Machine-learning estimates, not calculations

m-HfO2, Be_Hf-Y_Hf complex; estimated HSE06 (remark: shallow levels aren't counted); -1/-3 ionization level above the VBM: 1.92 eV